Estimates, from a fitted model

For each compound: ML-estimated bulk modulus K [GPa]; ML-estimated formation enthalpy [eV/atom]; ML-estimated coefficient of thermal conductivity [W/(m K)]; ML-estimated highest phonon frequency [meV]
Ru4Pt 303 0.01 66 29.8
Al6CdIn2S13 47.7 -1.16 1.41 62.3
KTa0.999Cl0.001O3 190 -2.93 12.9 67.6
TbYO3 152 -3.89 3.12 76.3
Tb2Si4CN6 161 -1.40 6.3 135
NaTaMnTe4 22.2 -0.58 0.92 28.9
CuNdSeO 87 -2.16 2.22 55.4
Mg0.8Be0.2F2 92 -3.82 9.1 87.2